A fitted model's guesses for real and hypothetical materials (not calculations).

F6RhSc(11-20) slab (R-3), from the bulk band edges; ML-DFT-r2SCAN; VBM depth below vacuum: 8.2 eV